Surrogate-model predictions

Within estimated r²SCAN+rVV10, Fm-3m Al(111) on I41md NbP(103) is found to have an ideal work of separation (W_sep) of 2.1 J/m^2.
the tetragonal Bi2O2Se(103)/stannite Cu2CdSnTe4(101) interface was studied in estimated r²SCAN+rVV10, where its ideal work of separation (W_sep) equals 0.6 J/m^2.